AgB3O5 (No. 33) by ML-r2SCANh → electronic permittivity 3.04
In0.3125Al0.6875As/In0.5Al0.4375Ga0.0625As0.5Sb0.5 on GaAs(001) by ML-HSE06+SOC (remark: this method failed a lab check) → hole barrier from the first layer into the second -0.87 eV